Machine-learning estimates for real and hypothetical materials

Calculations on STe5O16 (Imm2) with ML-r²SCAN+U and HSE06 yield a static ε_r of 17.8.

With ML-DFT (r2SCAN), we obtain for Ca2BeCF2 (P63/mmc) a static ε_r of 13.4.

Calculations on tetragonal Ba4SbAsO (I4mm, tetragonal) with ML-hybrid DFT (HSE06) yield a static ε_r of 27.9.

Calculations on NaLiN2O6 (C2/m) with ML-DFT (r2SCAN) yield a static ε_r of 5.36.

With ML-r²SCAN+U, with HSE06's ε∞, we obtain for cubic CaScNiNbO6 (P-43m, cubic) a static ε_r of 29.2.

Calculations on tetragonal copper gallium lutetium telluride (Cu2GaLuTe4) (I-4, tetragonal) with ML-r²SCAN and r²SCAN+rVV10 yield a static ε_r of 12.0.

With ML-r²SCAN and r²SCAN+rVV10, we obtain for cubic rubidium tetrabromozincate (Rb2ZnBr4) (Pm-3m, cubic) a static ε_r of 7.9.

With ML-r²SCANh, we obtain for tetragonal sodium gallium telluride (NaGaTe2) (I-42d, tetragonal) a static ε_r of 9.3.

Calculations on triclinic MnSb2H8 (P-1, triclinic) with ML-r²SCAN+U+rVV10 and HSE06 yield a static ε_r of 7.9.

Calculations on orthorhombic Ca2Al2Ge2Te9 (Pbcn, orthorhombic) with ML-DFT (r2SCAN) yield a static ε_r of 13.5.

With ML-PBEsol+U, we obtain for In2AlO4 (P2/m) a static ε_r of 13.1.

With ML-DFT (r2SCAN), we obtain for YGaO3 (P63cm) a static ε_r of 12.7.

Calculations on Eu(IO4)3 (C222) with ML-PBEsol+U yield a static ε_r of 9.2.

With ML-DFT (r2SCAN), we obtain for RaCdF4 (Cmc21) a static ε_r of 11.2.

Calculations on rhombohedral SmY3SiO8 (R3c, rhombohedral) with ML-DFT (r2SCAN) yield a static ε_r of 17.3.

Calculations on monoclinic aluminum tantalum tungsten oxide (AlTaWO7) (C2/m, monoclinic) with ML-hybrid DFT (HSE06) yield a static ε_r of 19.5.